Machine-learning estimates, not calculations

- cubic Co₂MnSi(111)/cubic CuI(110) interface: ML-predicted r2SCAN+rVV10 (remark: this method failed a lab check: work of separation) work of separation 1.59 J m-2